Ni₃Al₂Si in P4/mmm / ML-r²SCAN / optical dielectric constant (real part, 633 nm): 1.7